Machine-learning estimates, not calculations

1. bixbyite indium oxide, calcium incorporated on the indium sublattice adjacent to germanium incorporated on the indium sublattice: ML-estimated HSE06 (remark: shallow levels aren't counted) transition level ε(+1/0) measured from the VBM 0.47 eV
2. monoclinic hafnium oxide (P21/c), lanthanum incorporated on the hafnium sublattice adjacent to molybdenum incorporated on the hafnium sublattice: ML-HSE06 (remark: shallow levels aren't counted) transition level ε(+1/0) measured from the VBM 2.84 eV
3. silicon, substitutional silver atom adjacent to a substitutional phosphorus atom: ML-HSE06 pair binding energy (> 0 is attractive) for Ag_Si^-1 + P_Si^+1 -> (Ag_Si-P_Si)^0 1.16 eV
4. 4H-silicon carbide (P63mc), scandium incorporated on the carbon sublattice adjacent to a vacant silicon site: ML-HSE06 (remark: shallow levels aren't counted) transition level ε(+1/0) measured from the VBM 1.22 eV
5. germanium, substitutional zinc atom adjacent to potassium in an interstitial position: estimated HSE06 pair binding energy (> 0 is attractive) for Zn_Ge^-2 + K_i^+1 -> (Zn_Ge-K_i)^-1 0.71 eV
6. α-quartz silica, vacant oxygen site adjacent to copper in an interstitial position: estimated HSE06 (remark: shallow levels aren't counted) transition level ε(+1/0) measured from the VBM 5.53 eV
7. α-Al2O3 (R-3c), Ge on Al's site next to Nb on Al's site: ML-HSE06 pair binding energy (> 0 is attractive) for Ge_Al^+1 + Nb_Al^0 -> (Ge_Al-Nb_Al)^+1 0.23 eV
8. monoclinic zirconia (P21/c), lanthanum incorporated on the zirconium sublattice adjacent to manganese incorporated on the zirconium sublattice: ML-estimated HSE06 (remark: shallow levels aren't counted) transition level ε(-1/-2) measured down from the CBM 3.07 eV